Estimates for ideal, clean interfaces

Crystal; Functional; Remark; Work of separation W_sep [J m⁻²]
Ni3S2(10-11) grown on Pt(100); surrogate r2SCAN+rVV10; -; 2.8
P21/c Pd7Se2(001) on P42/n Hf3Ge(100); surrogate r2SCAN+rVV10; -; 4.3
PaN(100) grown on NiSi(111); surrogate r2SCAN+rVV10; -; 3
Fm-3m HoS(100) on Cmc21 Rb2S3(110); surrogate r2SCAN+rVV10; this method failed a lab check: work of separation; 0.6